These calculated values have been blurred a little, so none is exact

With approximate HSE06, we obtain for an O atom occupying a C site in diamond (C) an energy of the 0/-1 transition below the conduction band bottom of 1 eV.

Calculations on Al on Mg's site next to Ti on Mg's site in rock-salt MgO with approximate HSE06 yield a depth of the +3/+2 level below the CBM of 4.09 eV.

Calculations on an empty Al lattice site paired with Y occupying one Al site at nearest-neighbour distance in wurtzite AlN with approximate HSE06 (remark: Y_Al–v_Al can rearrange into a lower defect) yield a transition level below conduction band (-1/-2) of 3.17 eV.

With approximate HSE06, we obtain for carbon on the silicon site paired with phosphorus substituting for silicon in 4H-SiC a ε(+1/-1) measured down from the conduction band edge of 0.63 eV.

With approximate HSE06, we obtain for interstitial H next to interstitial H in bixbyite Sc2O3 a +2/0 thermodynamic level below the CBM of 1.66 eV.

With approximate HSE06, we obtain for N on the O site in alpha-quartz GeO2 a 0/-1 transition level relative to the CBM (downward) of 2.38 eV.

With approximate HSE06, we obtain for scandium in place of one zirconium atom beside gallium substituting for zirconium in monoclinic ZrO2 (remark: the host may rearrange around Ga_Zr–Sc_Zr(0)) a 0/-2 transition level relative to the CBM (downward) of 3.33 eV.

Calculations on a nearest-neighbor pair of a missing As atom and Si substituting for As in zinc-blende GaAs (F-43m) with approximate HSE06 yield a transition level below conduction band (+2/0) of 0.87 eV.

Calculations on the Be_Ga substitutional defect as a nearest neighbour of a single Zn atom replacing Ga in beta-Ga2O3 (C2/m) with approximate HSE06 (remark: the host may rearrange around Be_Ga–Zn_Ga(+1)) yield a charge transition level (+1/0) below the conduction band minimum of 3.48 eV.